crystal; space group; case; theory; remark; result
W₆O₁₅N; Pmma, orthorhombic; -; ML-r2SCAN; -; predicted band gap Eg 0.00 eV
ZrSi₂/Ge(110) interface; -; -; ML-r2SCAN with HSE06 band edges; this method failed a lab check; n-type SBH 0.53 eV
YScTe₂Se₂; P2₁/c, monoclinic; -; ML-r2SCAN; -; bulk modulus 48.7 GPa
ErAs/Ge(001) interface; -; -; ML-r2SCAN; -; energy per unit interface area 0.88 J/m^2
Pa₃MnBe₃Co₁₂B; P3m1, trigonal; -; ML-r2SCAN; -; resistivity ρ at 300 K 77 μΩ-cm
tin; I4₁/amd, tetragonal; nitrogen dissolved at low concentration; ML-r2SCAN; -; solution energy E_sol (elemental solute reference) 2.20 eV
InGaAs (25% In)/AlAs₀.₃₁₂₅P₀.₄₃₇₅Sb₀.₂₅ heterojunction on In₀.₂₅Ga₀.₇₅As(001); -; -; ML-HSE06 + SOC; this method failed a lab check; valence band offset ΔEv (positive if lower in AlAs₀.₃₁₂₅P₀.₄₃₇₅Sb₀.₂₅) 0.29 eV
Ni₅Ag₇Zn₂Al₂Si₂; P4/mmm, tetragonal; -; ML-r2SCAN; -; bulk modulus 135 GPa
BaTiTeO₆; P2, monoclinic; -; ML-r2SCAN; -; static dielectric constant 13.3
LiYSi₆O₁₀; P1̄, triclinic; -; ML-r2SCANh; -; electronic dielectric constant 3.13
Mo₃Ge₂S; R3m, rhombohedral; -; ML-r2SCAN; -; formation energy -0.17 eV atom⁻¹
KIn₃S₅; C2/m, monoclinic; -; ML-r2SCAN; -; static dielectric constant 18.6
Y₂OS₂; P2₁/c, monoclinic; O_{S} center; ML-r2SCAN with HSE06 band edges; further charges may be stable; (+/0) CTL above the VBM 0.27 eV
a-Si₂₀.₉B₁₂.₇La₃.₇O₅₅.₂N₇.₅; -; -; ML-r2SCAN; a learned potential made the glass; εs 5.90
Y₂NF₃; P4₂/mcm, tetragonal; -; ML-HSE06; -; electronic dielectric constant 3.39
β-Al0.25In0.25Ga1.5O3/β-Al1.5In0.25Ga0.25O3 on β-Al0.5Ga1.5O3(001); -; -; an ML model of a dielectric-dependent hybrid + SOC; this method failed a lab check; conduction band offset ΔEc (positive if lower in β-Al₀.₂₅In₀.₂₅Ga₁.₅O₃) 0.88 eV
cadmium(II) iodide; P6̄2m, hexagonal; at 300 K; ML-r2SCAN+rVV10; -; kL (no isotope scattering) 0.56 W/(m K)
Na₂Pd₃O₄; Immm, orthorhombic; -; ML-HSE06; -; predicted band gap Eg 1.84 eV
Bi2SeS2; R-3m; -; ML-r2SCAN+rVV10; -; mean κ_lat at room temperature with no phonon–isotope scattering (r2SCAN phonon BTE) 2.39 W/(m K)
Zr₂H₁₆C₃₆S₄N₁₁; P6̄2m, hexagonal; -; ML-r2SCAN+rVV10; -; bulk modulus 47.7 GPa
BeSbP; C2; -; ML-r2SCAN+rVV10; without LO-TO splitting; highest Γ-point phonon frequency 605 1/cm
A15 Ti₃Pt; -; (211) surface; ML-r2SCAN; -; WF 3.78 eV
amorphous W-Ir-Pt alloy (22 at.% Ir and 9 at.% Pt, balance W); -; -; ML-r2SCAN; a learned potential made the glass; gravimetric density 16.65 g/cm3
film of Tl₃Nb on Al₂O₃; -; -; ML-r2SCAN; "a learned potential made the glass; this method failed a lab check"; effective metal work function 3.85 eV
Al₀.₅Zr₀.₅S₁.₂₇N₀.₃₂/4H-SiC insulator-semiconductor interface; -; -; ML-r2SCAN with hybrid band edges; "a learned potential made the glass; this method failed a lab check"; conduction band offset (Al₀.₅Zr₀.₅S₁.₂₇N₀.₃₂ relative to 4H-SiC) 0.11 eV
ZnTi(TeO₄)₃; R3c, rhombohedral; -; ML-r2SCAN; -; electronic dielectric constant 4.28
Ba₂CaH₆; Fm3̄m, cubic; (111) surface; ML-r2SCAN; -; ionisation energy 4.27 eV
AlSb/Al0.625Ga0.375Sb on GaSb(110); -; -; ML-HSE06 + SOC; this method failed a lab check; valence band offset ΔEv (positive if lower in Al₀.₆₂₅Ga₀.₃₇₅Sb) -0.16 eV
Cr₃Si/N-terminated diamond(001) interface; -; -; ML-r2SCAN with HSE06 band edges; this method failed a lab check; n-type SBH 3.24 eV
K2Zn(H2P2O7)2·2H2O; P-1; Zn on K's site; ML-r2SCAN with HSE06 band edges; further charges may be stable; (+/0) CTL above the VBM 4.33 eV
Zr3Pt10Mg2; P3m1; -; ML-PBEsol; -; formation energy -0.92 eV atom⁻¹
Ca₄PAt₅; C2/m, monoclinic; Nᵢ center; an ML model of the study of a defect (r2SCAN+rVV10, against HSE06's band edges, with one trapped carrier's self-interaction removed); further charges may be stable; ΔEf of the defect at midgap under optimal growth conditions for its formation 2.96 eV